Estimated by a model fitted to DFT

At the estimated r2SCAN+rVV10 level, YB2(11-20) (P6/mmm)/TlI(001) (Cmcm) (remark: this method failed a lab check: work of separation) shows a W_sep of 0.96 J m⁻².